Estimates for ideal, clean interfaces

formula & method & interfacial work of separation [J/m²] \\
\hline
CaTi$_2$O$_4$(010)/BaPd(111) interface & ML-r2SCAN+rVV10 & 1.48 \\